Properties predicted by machine learning (not simulated directly).

SrGeTeO6 (P312), oxygen-site nitrogen | ML-HSE06 (remark: further charges may be stable) | (0/−) thermodynamic transition level above the valence band edge 3.12 eV
La3AgIn2S8 (I-42d), silver-site strontium | ML-r2SCAN with HSE06 band edges (remark: further charges may be stable) | (0/−) thermodynamic transition level above the valence band edge 2.60 eV